In0.4375Al0.1875Ga0.375As0.5Sb0.5/Ga0.625Al0.375Sb, (110) orientation, at the in-plane lattice constant of In0.49Ga0.51As | ML-HSE06 + spin-orbit coupling (remark: this method failed a lab check) | electron barrier from the first layer into the second: 0.23 eV
In0.1875Al0.125Ga0.6875P/AlAs0.875P0.125 on GaAs0.75P0.25(001) | ML-HSE06 + spin-orbit coupling (remark: this method failed a lab check) | electron barrier from the first layer into the second: -0.20 eV
Hg0.6875Mg0.3125Se/Hg0.0625Zn0.9375Te on GaSb(001) | ML-HSE06 + spin-orbit coupling (remark: this method failed a lab check) | electron barrier from the first layer into the second: 1.58 eV
Al0.3125In0.6875P/In0.0625Ga0.9375As0.875P0.125, (001) orientation, at the in-plane lattice constant of InAs | ML-HSE06 + spin-orbit coupling (remark: this method failed a lab check) | electron barrier from the first layer into the second: -0.56 eV
Zn0.25Cd0.75S0.875Se0.125/CdTe0.0625S0.9375, (001) orientation, at the in-plane lattice constant of Hg0.3125Cd0.6875S | ML-HSE06 + spin-orbit coupling (remark: this method failed a lab check) | electron barrier from the first layer into the second: -0.15 eV
Al0.875Ga0.125As0.0625Sb0.9375/In0.125Ga0.875As0.625Sb0.375 on AlSb(110) | ML-HSE06 + spin-orbit coupling (remark: this method failed a lab check) | electron barrier from the first layer into the second: -1.32 eV
GaN/In0.125Al0.8125Ga0.0625N, (10−10) orientation, at the in-plane lattice constant of GaN | ML-HSE06 + spin-orbit coupling (remark: this method failed a lab check) | electron barrier from the first layer into the second: 0.45 eV
In0.375Al0.625As0.1875P0.8125/GaSb0.3125P0.6875, (001) orientation, at the in-plane lattice constant of GaAs | ML-HSE06 + spin-orbit coupling (remark: this method failed a lab check) | electron barrier from the first layer into the second: 0.23 eV
GaSb0.5625As0.4375/Al0.8125Ga0.1875As0.25Sb0.75, (001) orientation, at the in-plane lattice constant of GaAs | ML-HSE06 + spin-orbit coupling (remark: this method failed a lab check) | electron barrier from the first layer into the second: -0.17 eV
MgSe0.6875S0.3125/Al0.375Ga0.625As0.375Sb0.625, (001) orientation, at the in-plane lattice constant of InP | ML-HSE06 + spin-orbit coupling (remark: this method failed a lab check) | electron barrier from the first layer into the second: -0.02 eV
Hg0.125Zn0.875S0.5625Te0.4375/In0.125Ga0.875As0.4375Sb0.5625, (001) orientation, at the in-plane lattice constant of InP | ML-HSE06 + spin-orbit coupling (remark: this method failed a lab check) | electron barrier from the first layer into the second: -0.20 eV
Al0.5625In0.4375As/MgSe0.1875S0.8125, (001) orientation, at the in-plane lattice constant of In0.3125Al0.6875As | ML-HSE06 + spin-orbit coupling (remark: this method failed a lab check) | electron barrier from the first layer into the second: 0.35 eV
Si0.28125Ge0.65625Sn0.0625/Si, (001) orientation, at the in-plane lattice constant of Ge | ML-HSE06 + spin-orbit coupling (remark: this method failed a lab check) | electron barrier from the first layer into the second: -0.75 eV
GaAs/Al0.3125Ga0.6875As0.75P0.25, (001) orientation, at the in-plane lattice constant of GaAs | ML-HSE06 + spin-orbit coupling (remark: this method failed a lab check) | electron barrier from the first layer into the second: 0.31 eV
Al0.125Ga0.875As0.4375Sb0.5625/InSb on InP(001) | ML-HSE06 + spin-orbit coupling (remark: this method failed a lab check) | electron barrier from the first layer into the second: -0.22 eV
In0.3125Ga0.6875As/In0.4375Ga0.5625As on InAs0.3125P0.6875(110) | ML-HSE06 + spin-orbit coupling (remark: this method failed a lab check) | electron barrier from the first layer into the second: 0.04 eV